AgIr on amorphous HfO2 was studied in ML-DFT-r2SCAN (remark: a learned potential made the glass), where its unrelaxed work of separation equals 0.73 J/m².